Surrogate-model predictions for known or invented materials (not simulated directly)

When the (100) surface of Ta6NbPdSe [P4/nmm] is calculated with ML-r2SCAN, the surface energy is 1.97 J/m².